Every entry in this file is a machine-learned estimate of what the listed functional would return, not a calculated or measured result. Some random noise has been added.

In surrogate r2SCAN, the work of separation after relaxation associated with the interface between Ru(0001) and Zr-ended CaZrO3(010) (orthorhombic perovskite structure) containing 11.4 Cl atoms per square nanometre (remark: not checked against measurements) is 0.4 J/m2.
Entry for an interface holding 0.17 ML of S between Li(110) and N-ended Ta2N(-12-11) (ε-Fe2N structure) (remark: not checked against measurements): surrogate r2SCAN work of adhesion (energy per area to part the interface into relaxed surfaces, leaving the impurity where the energy is lower) = 2.05 J/m2.
Question: For an interface holding S at 4.9 atoms per nm² between Cr(110) and NbB(111) (CrB structure) (remark: this method has passed no lab check, and failed one on pairs that react), what is the relaxed work of separation in surrogate r2SCAN+rVV10? Answer: 1.9 J/m2.
With exchange and correlation described by surrogate r2SCAN+rVV10, the relaxed film-substrate work of separation for CuAu(101) on TiSi2(111) (C54 structure) with O at 8.9 atoms per nm² between them (remark: this method has passed no lab check, and failed one on pairs that react) is 0.8 J/m².
Our surrogate r2SCAN+rVV10 estimate of the interfacial work of separation for the interface between Mo(110) and ZrN(110) (rock salt structure) containing 0.42 ML of B (remark: this method has passed no lab check, and failed one on pairs that react) is 4.4 J/m2.
